Rough figures, taken from calculations and perturbed at random

## molybdenite (MoS2) (space group P63/mmc), C substitutional on S paired with a N substitutional on S
approximate HSE results
pairing energy for (C_S–N_S) (q = -1) from C_S (q = 0) + N_S (q = -1) (positive = bound): 0.7 eV

## HfZrO4 (space group Pc), Cr migration by the interstitial mechanism, ordered ferroelectric, charge 0, unpaired electrons: 2
approximate HSE results
remark: If the spin changes on the way, to 4 unpaired electrons, the barrier in r2SCAN could be as low as 1.94 eV; If the spin changes on the way, to 4 unpaired electrons, the barrier in HSE06 could be as low as 1.79 eV
migration energy along [1 0 0]: 2.03 eV

## wurtzite AlN, Ge substitutional on Al paired with a Li substitutional on Al
approximate HSE results
pairing energy for Fermi level at the valence band maximum (positive = bound): -0.32 eV

## lanthanum aluminum oxide LaAlO3 (space group R-3c), Li hopping between interstitial positions, rhombohedral, q = +1
approximate r²SCAN results
barrier to long-range migration in three dimensions: 0.39 eV

## ZB InP, As substitutional on In
approximate HSE results
trap level E_t − E_v (+/0): 0.93 eV

## rutile GeO2 (space group P42/mnm), Ga on Ge's site next to a vacancy of O
approximate HSE results
trap level E_t − E_v (+/−): 3.02 eV

## monoclinic HfO2 (space group P21/c), Lu on Hf's site next to Sr on Hf's site
approximate HSE results
remark: the host may rearrange around Lu_Hf–Sr_Hf(0); the host may rearrange around Lu_Hf–Sr_Hf(-1)
trap level E_t − E_v (0/−): 0.65 eV

## cadmium telluride CdTe (space group F-43m), Be hopping between interstitial positions, zinc-blende, q = +2
approximate r²SCAN results
barrier to long-range migration in three dimensions: 0.94 eV

## Al2O3 (space group R-3c), Ta migration by the interstitial mechanism, corundum, charge +2, unpaired electrons: 1
approximate r²SCAN results
migration energy along [0 0 1]: 3.09 eV

## diamond-cubic Ge, substitutional N impurity paired with a substitutional Sn impurity
approximate HSE results
pairing energy for Fermi level at the conduction band minimum (positive = bound): 0.38 eV

## zinc-blende SiGe, Sn substitutional on Ge paired with a Ge vacancy, ordered arrangement of the alloy atoms
approximate HSE results
remark: Sn_Ge–v_Ge(-1) can rearrange into a lower defect; Sn_Ge–v_Ge(-2) can rearrange into a lower defect
trap level E_t − E_v (−/2−): 0.45 eV

## zinc-blende GaAs (space group F-43m), O substitutional on As paired with a Ga vacancy
approximate HSE results
remark: v_Ga can rearrange into a lower defect
pairing energy for (O_As–V_Ga) (q = 0) from O_As (q = +1) + V_Ga (q = -1) (positive = bound): 1.5 eV

## cubic Y2O3 (space group Ia-3), Al on Y's site next to Hf on Y's site
approximate HSE results
pairing energy for (Al_Y–Hf_Y) (q = +2) from Al_Y (q = +1) + Hf_Y (q = +1) (positive = bound): -0.41 eV

## cubic diamond (C), substitutional As impurity paired with a substitutional Sn impurity
approximate HSE results
remark: As_C–Sn_C(0) may not be converged
pairing energy for neutral defects (positive = bound): -2.39 eV

## Pt (space group Fm-3m), Pt-vacancy-assisted migration of Pt-site Mn, fcc
approximate r²SCAN results
remark: In r2SCAN the guest polarises the host, so that the supercell has 16 Bohr magnetons at the lowest form, and 8 at the saddle
barrier to long-range migration in three dimensions: 0.98 eV

## α-SnO, N substitutional on O paired with an O vacancy
approximate HSE results
pairing energy for neutral defects (positive = bound): 0.51 eV

## diamond cubic Si (space group Fd-3m), substitutional C impurity paired with a substitutional Sb impurity
approximate HSE results
pairing energy for (C_Si–Sb_Si) (q = 0) from C_Si (q = 0) + Sb_Si (q = +1) + e⁻ (positive = bound): 0.04 eV

## Nb (space group Im-3m), He hopping between interstitial positions, bcc
approximate r²SCAN results
barrier to long-range migration in three dimensions: 0.26 eV

## alpha-quartz SiO2 (space group P3221), C on Si's site next to Ge on Si's site
approximate HSE results
remark: the host may rearrange around C_Si–Ge_Si(-2)
trap depth E_c − E_t (0/2−): 1.62 eV

## β-Ga2O3, Mg substitutional on Ga paired with a Zn substitutional on Ga
approximate HSE results
remark: the host may rearrange around Mg_Ga–Zn_Ga(+1)
trap depth E_c − E_t (+/0): 3.45 eV

## 4H-SiC (space group P63mc), vanadium (V, which isn't a vacancy) on Si's site next to interstitial H
approximate HSE results
trap level E_t − E_v (0/−): 2.44 eV

## zinc telluride ZnTe (space group F-43m), Mn hopping between interstitial positions, zinc-blende, q = +1, unpaired electrons: 4
approximate r²SCAN results
barrier to long-range migration in three dimensions: 0.28 eV

## HfSiO4 (space group I41/amd), S hopping between interstitial positions, zircon-type, q = +2
approximate HSE results
migration energy along [0 0 1]: 1.49 eV

## hexagonal GaN, As substitutional on N paired with a Ca substitutional on Ga
approximate HSE results
remark: As_N–Ca_Ga can rearrange into a lower defect
trap level E_t − E_v (2+/+): 1.51 eV